compound, theory, remark, separation work [J m-2]
orthorhombic Ir3Si4(100)/hexagonal BeO(11-20) interface, ML-r²SCAN+rVV10, this method failed a lab check, 0.9